Rough figures, taken from calculations and perturbed at random.

We report the approximate HSE06 transition level above valence band (+6/+5) for S on O's site next to interstitial F in monoclinic HfO2 (P21/c) (remark: S_O–F_i(+6) can rearrange into a lower defect; S_O–F_i(+6) may not be converged; S_O–F_i(+5) can rearrange into a lower defect; the host may rearrange around S_O–F_i(+5); S_O–F_i(+5) may not be converged; S_O–F_i can rearrange into a lower defect) as about 0.20 eV.
For the electron barrier of the V2AlC(0001) [P63/mmc]/ZrCoBi(110) [F-43m] interface (remark: this method failed a lab check: a barrier's change between two metals on one substrate), approximate r2SCAN+rVV10 with HSE06 band edges yields about 0.39 eV.
Applied to the Fe-for-Al or Fe-for-Ga substitution at the heterointerface of AlAs on (001)-oriented GaAs (1.56×10¹⁴ atoms/cm²), approximate HSE06 gives the segregation energy (from the interior of AlAs) as 0.03 eV.
The short answer is that the approximate HSE06 migration barrier (along [0 0 1]) for vacancy-mediated Nb diffusion on the Zr sublattice in monoclinic ZrO2 (q=-3) is about 3.7 eV.
In this work, the transition level above valence band (+1/0) for Si on Hf's site next to Si on Hf's site in HfSiO4 (I41/amd) at the approximate PBE0 level is about 1.7 eV.
Method: approximate HSE06 with spin–orbit coupling; property: hole barrier from the first layer into the second; structure: In0.6875Al0.3125As0.3125Sb0.6875/GaSb on GaSb(001); value: about -0.18 eV.
